Mo2C/AlGaAs2 (110) / ML-DFT (r2SCAN) / interfacial energy γ 1.70 J/m^2
MoO2Cl2 (space group Cmc2_1, orthorhombic) / ML-DFT (r2SCAN) / heat of formation -1.64 eV per atom